Output of a DFT surrogate for real and hypothetical materials.

ML-HSE06 with spin–orbit coupling gives the interface of In0.5625Al0.1875Ga0.25As with Mg0.5625Hg0.4375Se, pseudomorphic on GaAs0.3125Sb0.6875(110) (remark: this method failed a lab check) a valence band lineup (In0.5625Al0.1875Ga0.25As measured from Hg0.4375Mg0.5625Se) of 0.8 eV.
ML-r2SCAN+rVV10 predicts that AlCr3NS2Cl5 [#2] has an effective hole mass of 4 m₀.
an ML model of the study of a defect (r2SCAN, against HSE06's band edges) predicts that the Al interstitial (Al_i) in Lu3IrO6 [#148] (remark: further charges may be stable) has an E_form (mid-gap Fermi level, growth conditions favoring the defect) of 5.3 eV.
ML-r2SCAN gives amorphous Ta2O5-doped Al2O3 (14 mol% Ta2O5) (remark: a learned potential made the glass) an ε(0) of 10.
ML-r2SCAN predicts that SrGa2ZrN4 [P3121] has a low-frequency dielectric constant of 16.
ML-r2SCAN+rVV10 predicts that the Ga(010)–SrO-terminated SrTiO3(001) interface (remark: this method failed a lab check) has an interfacial work of separation of 0.8 J/m².
ML-r2SCAN+rVV10 predicts that CsK2Ga3Cu3At15 [#2] has an effective hole mass of 3.0 m₀.
ML-r2SCAN gives TlCu4Si2Sn2P23 [I-4] an electronic part of the relative permittivity (εel) of 14.
ML-rev-vdW-DF2 predicts that Zr6ZnBi2 [#189] has a predicted bandgap of 0.0 eV.
ML-r2SCAN+rVV10 with HSE06 band edges gives the Ir(111)/1L-ZrSe2 junction (remark: this method failed a lab check) a Schottky barrier to the conduction band of 0.5 eV.
ML-r2SCAN+rVV10 with HSE06 band edges predicts that fcc Pt(111)/trigonal Pr2O3(0001) (remark: this method failed a lab check; 4f levels left out) has a Schottky barrier to the conduction band of 3.0 eV.
ML-r2SCAN predicts that TbLaSi6 [P4/mmm] has an intrinsic resistivity at 300 K of 27 μΩ cm.
ML-HSE06 gives amorphous Si0.49Y0.45Sc0.06O1.62N0.09 (remark: a learned potential made the glass) a predicted band gap including tail states of 5.2 eV.
ML-r2SCAN with HSE06 band edges predicts that F on U's site in LiPaUO6 [C2/m] (in the growth that favours it most) (remark: further charges may be stable) has a formation energy for EF in the middle of the band gap of 5.5 eV.
ML-r2SCAN+rVV10 with HSE06 band edges gives I41/a HfGeO4(103) on Cmc21 Si2N2O(110) a valence band lineup (HfGeO4 measured from Si2N2O) of -1.1 eV.
ML-HSE06 gives C22H32CoP2O10 [P1] a predicted bandgap of 3.9 eV.